Neural-network predictions (not calculations).

formula	symmetry	case	theory	WF [eV]
Rh2Si5	C2/c	(11-1) surface	ML-DFT-r2SCAN	4.74